A fitted model's guesses for known or invented materials:

Formula & Space group & Method & Bulk modulus [GPa] \\
\hline
Pt6Al5B2 & P-62m & ML-r²SCAN & 191 \\
Sn2BiSeSI3 & C2 & ML-r2SCAN+rVV10 & 18.3 \\
CsY3Hf2Ir2O14 & P-1 & ML-r²SCAN & 93 \\
La2Pd4GaSb3 & P-4m2 & ML-r²SCAN & 104 \\